ML-r2SCAN with HSE06 band edges predicts that La<sub>Al</sub> in cubic La<sub>3</sub>Al<sub>5</sub>O<sub>12</sub> [Ia-3d] (in the growth that favours it most) (remark: further charges may be stable) has a formation energy ΔE<sub>f</sub> with the Fermi level at the center of the bandgap of 2.5 eV.

ML-r2SCAN with HSE06 band edges gives As<sub>O</sub> in tetragonal ScZnAsO [P4/nmm] (in the growth that favours it most) (remark: further charges may be stable) a formation energy ΔE<sub>f</sub> with the Fermi level at the center of the bandgap of 4.2 eV.